Properties predicted by machine learning:

We ran ML-r²SCAN+rVV10 on amorphous Ga40Mg34Ge18Sb8 oxide (remark: a learned potential made the glass) and found that its Young's modulus is 108 GPa.
When amorphous ZrO2-Al2O3-WO3 (molar ratio 83:6.4:10.6) is calculated with ML-r²SCAN+rVV10 (remark: a learned potential made the glass), the Young's modulus is 125 GPa.
We ran ML-r²SCAN+rVV10 on amorphous B2O3–P2O5–Li2O (48 mol% B2O3, 36 mol% P2O5, 16 mol% Li2O) (remark: a learned potential made the glass) and found that its Young's modulus is 47.5 GPa.
We ran ML-r²SCAN+rVV10 on amorphous SnO2-MgO (molar ratio 77:23) (remark: a learned potential made the glass) and found that its Young's modulus is 130 GPa.
When amorphous Fe68Cr13B19 is calculated with ML-r²SCAN (remark: a learned potential made the glass; the modulus is about 15% above a fully relaxed glass's), the Young's modulus is 166 GPa.
We ran ML-r²SCAN+rVV10 on amorphous Nb2O5–Bi2O3–HfO2 (48.6 mol% Nb2O5, 31.5 mol% Bi2O3, 19.8 mol% HfO2) (remark: a learned potential made the glass) and found that its Young's modulus is 67 GPa.
When amorphous C13Si87 (mass density 2.153 g cm⁻³) is calculated with ML-r²SCAN+rVV10 (remark: a learned potential made the glass), the Young's modulus is 112 GPa.
When amorphous Li2O–HfO2–TiO2 (52.7 mol% Li2O, 38.2 mol% HfO2, 9.2 mol% TiO2) is calculated with ML-r²SCAN+rVV10 (remark: a learned potential made the glass), the Young's modulus is 95 GPa.
We ran ML-r²SCAN on amorphous Zr77Si15P8 (remark: a learned potential made the glass; the modulus is about 15% above a fully relaxed glass's) and found that its Young's modulus is 106 GPa.
When amorphous Ni90P10 is calculated with ML-r²SCAN (remark: a learned potential made the glass; the modulus is about 15% above a fully relaxed glass's), the Young's modulus is 122 GPa.
When amorphous Hf51N49 (mass density 3.317 g cm⁻³) is calculated with ML-r²SCAN+rVV10 (remark: a learned potential made the glass), the Young's modulus is 378 GPa.
We ran ML-r²SCAN on amorphous Fe76La13B11 (remark: a learned potential made the glass; the modulus is about 15% above a fully relaxed glass's) and found that its Young's modulus is 92 GPa.
We ran ML-r²SCAN+rVV10 on amorphous SnO2–In2O3–Al2O3 (84.4 mol% SnO2, 9.2 mol% In2O3, 6.4 mol% Al2O3) (remark: a learned potential made the glass) and found that its Young's modulus is 130 GPa.
We ran ML-r²SCAN+rVV10 on amorphous S65Si35 (remark: a learned potential made the glass) and found that its Young's modulus is 13.4 GPa.
When amorphous In76Si13Zr11 oxide is calculated with ML-r²SCAN+rVV10 (remark: a learned potential made the glass), the Young's modulus is 104 GPa.
We ran ML-r²SCAN+rVV10 on amorphous B41La24Al20Si15 oxide (remark: a learned potential made the glass) and found that its Young's modulus is 69 GPa.
When amorphous ZrO2–TiO2–La2O3 (59.6 mol% ZrO2, 28.1 mol% TiO2, 12.4 mol% La2O3) is calculated with ML-r²SCAN+rVV10 (remark: a learned potential made the glass), the Young's modulus is 118 GPa.
When amorphous Te43Ge21Se20Ga16 is calculated with ML-r²SCAN+rVV10 (remark: a learned potential made the glass), the Young's modulus is 25.0 GPa.
We ran ML-r²SCAN+rVV10 on amorphous Ge31Zn29W22S18 oxide (remark: a learned potential made the glass) and found that its Young's modulus is 45.9 GPa.
We ran ML-r²SCAN+rVV10 on amorphous N47Si53 at 2.310 g/cm³ (remark: a learned potential made the glass) and found that its Young's modulus is 146 GPa.
We ran ML-r²SCAN+rVV10 on amorphous Si0.56Y0.26Al0.18O1.45N0.22 (remark: a learned potential made the glass) and found that its Young's modulus is 105 GPa.
When amorphous H27N73 (mass density 1.890 g cm⁻³) is calculated with ML-r²SCAN+rVV10 (remark: a learned potential made the glass), the Young's modulus is 68 GPa.
We ran ML-r²SCAN on amorphous Co35Fe32Ta19Hf14 (remark: a learned potential made the glass; the modulus is about 15% above a fully relaxed glass's) and found that its Young's modulus is 143 GPa.
When amorphous In2O3–ZnO–Al2O3 (36.2 mol% In2O3, 55.1 mol% ZnO, 8.7 mol% Al2O3) is calculated with ML-r²SCAN+rVV10 (remark: a learned potential made the glass), the Young's modulus is 105 GPa.